Estimated by a model fitted to DFT

Bi (0001)–Ga-terminated Ti2GaC (0001) (211 MAX structure) interface / ML-r2SCAN+rVV10 (remark: this method has passed no lab check, and failed one on pairs that react) / work of separation 0.77 J/m²
cubic CoGa (110) with a B2 NdCd (100) overlayer / ML-r2SCAN+rVV10 / work of separation 2.86 J/m²
hexagonal Al5C3N (0001) with an orthorhombic PtF4 (110) overlayer / ML-r2SCAN+rVV10 / work of separation 1.73 J/m²
monoclinic HfO2 (10-1) with a cubic Mo3Ga (110) overlayer / ML-r2SCAN+rVV10 (remark: this method failed a lab check: work of separation) / work of separation 2.42 J/m²
cubic AgCl (100) with a trigonal Nd2O2Se (01-11) overlayer / ML-r2SCAN+rVV10 / work of separation 0.92 J/m²
I4/mmm TaNi2(110) on Pnma GaO2H(100) / ML-r2SCAN+rVV10 (remark: this method failed a lab check: work of separation) / work of separation 1.11 J/m²
hexagonal HfB2 (10-11) with an orthorhombic Ta5B6 (010) overlayer / ML-r2SCAN+rVV10 / work of separation 5.02 J/m²
orthorhombic SrGa2Te4 (010) with a hexagonal Al5C3N (0001) overlayer / ML-r2SCAN+rVV10 / work of separation 0.41 J/m²
Fe (110)–HfSi (111) (FeB structure) interface / ML-r2SCAN+rVV10 (remark: this method has passed no lab check, and failed one on pairs that react) / work of separation 3.8 J/m²
trigonal CaZn2As2 (0001) with a hexagonal Tm (10-11) overlayer / ML-r2SCAN+rVV10 (remark: this method failed a lab check: work of separation) / work of separation 2.24 J/m²
cubic InAs (110) with a tetragonal InGaAs2 (112) [zincblende (110)] overlayer / ML-r2SCAN+rVV10 / work of separation 1.4 J/m²
trigonal Ti6O (0001) with a B2 SmRh (110) overlayer / ML-r2SCAN+rVV10 / work of separation 3.57 J/m²
L12 TmIn3 (100) with a B2 ThTe (111) overlayer / ML-r2SCAN+rVV10 / work of separation 1.96 J/m²
hexagonal YB2 (10-11) with a hexagonal Ru (10-11) overlayer / ML-r2SCAN+rVV10 / work of separation 3.99 J/m²
rhombohedral As (0001) with an orthorhombic MoP2 (021) overlayer / ML-r2SCAN+rVV10 / work of separation 1.17 J/m²
trigonal Ag2F (10-10) with a B2 NdZn (110) overlayer / ML-r2SCAN+rVV10 / work of separation 2.85 J/m²
R-3m Bi(01-12) on Pbcn V2C(010) / ML-r2SCAN+rVV10 / work of separation 2.64 J/m²
tetragonal Ba2PbO4 (110) with an orthorhombic PdSi (011) overlayer / ML-r2SCAN+rVV10 (remark: this method failed a lab check: work of separation) / work of separation 2.14 J/m²
trigonal BaMg2Bi2 (10-11) with a cubic Ca3SnO (100) overlayer / ML-r2SCAN+rVV10 / work of separation 0.86 J/m²
R3m NiS(11-20) on I-42d CuAlTe2(110) / ML-r2SCAN+rVV10 (remark: this method failed a lab check: work of separation) / work of separation 0.68 J/m²
cubic TiRu (100) with a MgCu2-type YNi2 (100) overlayer / ML-r2SCAN+rVV10 / work of separation 3.77 J/m²
rhombohedral NiS (11-20) with a body-centered cubic W (100) overlayer / ML-r2SCAN+rVV10 / work of separation 3.93 J/m²
trigonal Ag2F (01-11) with a monoclinic Co2Al9 (001) overlayer / ML-r2SCAN+rVV10 / work of separation 2.38 J/m²
high-temperature BaSiO3 (001) with a rosiaite-type PbSb2O6 (10-11) overlayer / ML-r2SCAN+rVV10 / work of separation 0.95 J/m²